According to ML-r2SCAN+U, Cr/Al site exchange in Sr3AlCrO6 [R-3c, no. 167] (charge: 0) has an energy to exchange two nearby atoms of 1.09 eV.

At the ML-r2SCAN level, P/Fe site exchange in iron(III) phosphide [Pnma, no. 62] (charge: 0) shows an energy to exchange two nearby atoms of 4.75 eV.

According to ML-r2SCAN, Ni/Ir site exchange in Cu6Ni5IrO13 [Pm, no. 6] (charge: 0) has an energy to exchange two nearby atoms of 0.25 eV.

According to ML-r2SCAN, La and In on each other's sites in InLa3N4 [P-43m] (charge: 0) has an energy to exchange two nearby atoms of 0.78 eV.